Output of a DFT surrogate for possibly hypothetical materials.

Crystal & Theory & Shortest distance across [Å] \\
\hline
I4/mmm ZrAl3(101) on Cmcm YGe3(001) & ML-r2SCAN+rVV10 & 2.49 \\
CuTe(001) (Pmmn) on Ge2Sb2Te5(0001) (P-3m1) & ML-r2SCAN+rVV10 & 3.81 \\
Sm(0001) (P6_3/mmc) on SrO(100) (Fm-3m), lattice match 2 & ML-r2SCAN+rVV10 & 2.35 \\
BeF2(10-10) (P3_121) on BaCu2S2(101) (Pnma) & ML-r2SCAN+rVV10 & 2.06 \\
MgF2(110) (P4_2/mnm) on IrF3(0001) (R-3c) & ML-r2SCAN+rVV10 & 1.99 \\
CuAu(101) (P4/mmm) on NbGe2(0001) (P6_222) & ML-r2SCAN+rVV10 & 2.45 \\
P4mm BaTiO3(110) on P-3m1 SrMg2As2(10-11) & ML-r2SCAN+rVV10 & 1.95 \\
B13C2(01-15) (R-3m) on Ba2ZrO4(001) (I4/mmm) & ML-r2SCAN+rVV10 & 1.45 \\
Pbcn Mo2C(010) on Fd-3m HfW2(110) & ML-r2SCAN+rVV10 & 2.06 \\
P63/mmc Ti3Al(0001) on P63/mmc MoTe2(0001), fit 2 & ML-r2SCAN+rVV10 & 2.70 \\
Ca4As2O(001) (I4/mmm) on CaMg2Sb2(0001) (P-3m1) & ML-r2SCAN+rVV10 & 2.72 \\
PtSe2(0001) (P-3m1) on NbIr3(111) (Pm-3m) & ML-r2SCAN+rVV10 & 2.45 \\
Fd-3m PrPt2(111) on Pmc21 InGaN2(010) [wurtzite (10-10)] & ML-r2SCAN+rVV10 & 2.18 \\
KSnAs(10-10) (P6_3mc) on NaMgF3(001) (Pnma) & ML-r2SCAN+rVV10 & 2.41 \\
Ag2F(10-10) (P-3m1) on W(100) (Im-3m) & ML-r2SCAN+rVV10 & 2.03 \\
SrRuO3(010) (Pnma) on CuPN2(101) (I-42d) & ML-r2SCAN+rVV10 & 1.75 \\
Na(111) (Im-3m) on InGaAs2(001) (P-4m2) [zincblende (100)] & ML-r2SCAN+rVV10 & 2.86 \\
Im-3m Nb(110) on I-42m Cu2CdSiTe4(110) & ML-r2SCAN+rVV10 & 2.58 \\
SrSn(111) (Cmcm) on AlP(110) (F-43m) & ML-r2SCAN+rVV10 & 2.68 \\
MnAl(001) (P4/mmm) on ZrGeO4(001) (I4_1/a), lattice match 3 & ML-r2SCAN+rVV10 & 1.91 \\
TaO2(100) (P4_2/mnm) on MoTe2(0001) (P6_3/mmc) & ML-r2SCAN+rVV10 & 3.19 \\
Fm-3m LiCl(100) on P63mc MgO(11-20), fit 2 & ML-r2SCAN+rVV10 & 1.87 \\
SnO(001) (P4/nmm) on Cu3Sn(001) (Pmmn) & ML-r2SCAN+rVV10 & 2.64 \\
Fd-3m ZrW2(100) on Pbam Pb3O4(100) & ML-r2SCAN+rVV10 & 1.94 \\
I41md TaP(101) on P63/mmc ScTe(10-10) & ML-r2SCAN+rVV10 & 2.53 \\
NbSe3(001) (P2_1/m) on Cu2ZnSnSe4(001) (I-4) & ML-r2SCAN+rVV10 & 2.38 \\
P4/mmm TiAl(101) on P4/nmm AgLaOS(001) & ML-r2SCAN+rVV10 & 2.44 \\
Cmcm ZrSi2(010) on Cmcm Sr3Sn2O7(100), fit 2 & ML-r2SCAN+rVV10 & 2.04 \\
P(010) (Cmce) on ScAlN2(010) (Pmc2_1) [wurtzite (10-10)] & ML-r2SCAN+rVV10 & 1.90 \\
I-42m Cu2HgGeS4(001) on R-3 ZnGeO3(0001) & ML-r2SCAN+rVV10 & 2.15 \\
Fm-3m Na2S(111) on P21/c As2Se3(010) & ML-r2SCAN+rVV10 & 2.90 \\
MnTiO3(10-14) (R-3) on Zn2SiO4(11-20) (R-3) & ML-r2SCAN+rVV10 & 1.87 \\